A fitted model's guesses for real and hypothetical materials (not calculations)

[ML-HSE06 on a learned potential's paths] vigezzite (calcium metaniobate), O vacancy (Vac_O) diffusion, ion charge: -2, path: the easiest: migration barrier = 0.81 eV
[ML-r2SCAN+rVV10 with HSE06 band edges] Ta3N5(110) with a Cu(111) overlayer: electron injection barrier = 0.34 eV